Estimated by a model fitted to DFT

[ML-estimated HSE] alpha-Al2O3, complex of Al-site Sc and Cr in an interstitial position (Sc_Al–Cr_i): pair binding energy (positive means attraction) for Sc_Al^0 + Cr_i^3+ ⇌ (Sc_Al–Cr_i)^3+ = 0.21 eV
[surrogate HSE] 2H-MoS2 in P63/mmc, Hf on Mo's site next to N on S's site: pair binding energy (positive means attraction) for Fermi level in the middle of the gap = -0.05 eV
[ML-estimated r²SCAN] zinc-blende BAs, B-vacancy-assisted migration of B-site Hf, q=0: migration barrier = 3.84 eV
[ML-estimated HSE] GaP in F-43m, W migration by the interstitial mechanism, zinc-blende, charge +2: migration barrier = 1.57 eV
[ML-HSE] monoclinic HfO2 in P21/c, N on O's site next to a vacancy of Hf (remark: shallow levels aren't counted): (3-/5-) charge transition level above the VBM = 3.26 eV
[ML-predicted r²SCAN] CdTe in F-43m, W migration by the vacancy mechanism, zinc-blende, on Cd's site, paired with a vacancy of Cd, charge +2: migration barrier = 1.78 eV
[ML-predicted HSE] MgO, complex of Mg-site In and Cu in an interstitial position (In_Mg–Cu_i) (remark: shallow levels aren't counted): (0/1-) charge transition level above the VBM = 6.39 eV
[ML-predicted HSE] Si, complex of a substitutional Li dopant and a substitutional Se dopant (LiSi–SeSi): pair binding energy (positive means attraction) for Li_Si^1- + Se_Si^1+ ⇌ (Li_Si–Se_Si)^0 = 1.93 eV
[ML-predicted HSE] cubic diamond (C), complex of a substitutional S dopant and K in an interstitial position (S_C–K_i): pair binding energy (positive means attraction) for S_C^1- + K_i^1+ + e⁻ ⇌ (S_C–K_i)^1- = 2.9 eV
[ML-estimated HSE] tetragonal SrTiO3 in I4/mcm, B on Sr's site next to Sc on Ti's site (remark: shallow levels aren't counted): (1+/0) charge transition level below the CBM = 2.94 eV
[ML-predicted HSE] beta-Ga2O3 in C2/m, complex of Cr in an interstitial position and F in an interstitial position (Cr_i–F_i): pair binding energy (positive means attraction) for Cr_i^2+ + F_i^1- ⇌ (Cr_i–F_i)^1+ = 1.19 eV
[surrogate HSE] ZnTe, complex of K in an interstitial position and Mn in an interstitial position (K_i–Mn_i): pair binding energy (positive means attraction) for K_i^1+ + Mn_i^1- ⇌ (K_i–Mn_i)^0 = 0.51 eV
[ML-predicted HSE] 2H-WS2 in P63/mmc, Al on W's site next to Li on W's site (remark: shallow levels aren't counted): (2-/3-) charge transition level above the VBM = 0.97 eV
[estimated HSE] Ge, complex of Cu in an interstitial position and the Ge self-interstitial (Cu_i–Ge_i): pair binding energy (positive means attraction) for Cu_i^1+ + Ge_i^0 + e⁻ ⇌ (Cu_i–Ge_i)^0 = 0.56 eV
[ML-HSE] zircon-type HfSiO4, complex of Hf-site C and Si-site Cd (CHf–CdSi): pair binding energy (positive means attraction) for C_Hf^0 + Cd_Si^2- ⇌ (C_Hf–Cd_Si)^2- = 1.29 eV
[surrogate HSE] GaN, complex of Ga-site Sr and a Ga vacancy (SrGa–VGa) (remark: shallow levels aren't counted): (2+/1+) charge transition level above the VBM = 0.35 eV